Estimated by a model fitted to DFT

hexagonal La2O3 (P-3m1), Cl on O's site next to Hf on La's site; estimated HSE; pairing energy for (Cl_{O}-Hf_{La})′′ from Cl_{O}′ + Hf_{La}′ (positive means attraction): 0.76 eV